Machine-learning estimates, not calculations

ML-estimated r²SCAN+rVV10 predicts that a tetragonal dimolybdenum nitride (101)/cubic ScPt (110) stack has an interfacial work of separation of 3.47 J/m².
ML-estimated r²SCAN+rVV10 predicts that a tetragonal zinc aluminum selenide (100)/tetragonal SrZnF4 (001) stack has an interfacial work of separation of 0.32 J/m².
ML-estimated r²SCAN+rVV10 gives Pm-3m BaMoO3(100) on Pm-3n Mo3Si(100) an interfacial work of separation of 2.9 J/m².
ML-estimated r²SCAN+rVV10 predicts that a hexagonal ytterbium disilicide (10-11)/rhombohedral Ba3As2O8 (01-12) stack (remark: this method failed a lab check: work of separation) has an interfacial work of separation of 0.9 J/m².